At the ML-r²SCAN+rVV10 with HSE06 band edges level, Fm-3m InTe(100) on P-3m1 Ge2Sb2Te5(0001) (remark: this method failed a lab check) shows an electron barrier of 0.06 eV. According to ML-r²SCAN+rVV10 with HSE06 band edges, Fm-3m TiN(100) on Fm-3m HgF2(110), fit 3 (remark: this method failed a lab check) has an electron barrier of -0.12 eV. According to ML-r²SCAN+rVV10 with HSE06 band edges, Cmcm ZrSi(010) on Immm Rb2PtS2(011) (remark: this method failed a lab check) has an electron barrier of 1.17 eV. According to ML-r²SCAN+rVV10 with HSE06 band edges, a film of bcc Mo (110) on cubic Bi2Sn2O7 (110) (remark: this method failed a lab check) has an electron barrier of 0.71 eV. At the ML-r²SCAN+rVV10 with HSE06 band edges level, a film of cubic LaB6 (111) on cubic FeS2 (100) (remark: this method failed a lab check) shows an electron barrier of 0.34 eV. According to ML-r²SCAN+rVV10 with HSE06 band edges, a film of hexagonal Pd2Si (10-10) on cubic SiGe (110) (remark: this method failed a lab check) has an electron barrier of 0.85 eV. At the ML-r²SCAN+rVV10 with HSE06 band edges level, a film of trigonal Ta2C (01-11) on orthorhombic GeSe (001) (remark: this method failed a lab check) shows an electron barrier of 0.80 eV. According to ML-r²SCAN+rVV10 with HSE06 band edges, a film of α-Pt2Si (101) on rhombohedral La2GeI2 (0001) (remark: this method failed a lab check) has an electron barrier of 0.06 eV. At the ML-r²SCAN+rVV10 with HSE06 band edges level, a film of fcc Au (100) on fluorite CaF2 (110) (remark: this method failed a lab check) shows an electron barrier of 4.82 eV. At the ML-r²SCAN+rVV10 with HSE06 band edges level, a film of fcc Au (111) on tetragonal Ba3TiS5 (001) (remark: this method failed a lab check) shows an electron barrier of 1.10 eV. According to ML-r²SCAN+rVV10 with HSE06 band edges, a film of orthorhombic Zr3AlN (001) on cubic BaTe (100) (remark: this method failed a lab check) has an electron barrier of 0.13 eV. According to ML-r²SCAN+rVV10 with HSE06 band edges, a film of cubic Mo3Si (110) on cubic GaN (110) (remark: this method failed a lab check) has an electron barrier of 0.85 eV.